body-centered cubic columbium, Mn at infinite dilution by ML-r2SCAN → heat of solution from its element 0.19 eV
Mo(110) (Im3̄m)/BaNb₂O₆(001) (C222₁) by ML-r2SCAN+rVV10 with HSE06 band edges (remark: this method failed a lab check) → electron barrier 0.48 eV
Ge2 Se5 Tl2(010) [C2/c], from the bulk band edges by ML-HSE06 → ionization potential 5.73 eV
P63/mmc Ti3Al(10-10) on P63/mmc Sc2O2S(0001) by ML-r2SCAN+rVV10 with HSE06 band edges (remark: this method failed a lab check) → electron barrier 0.62 eV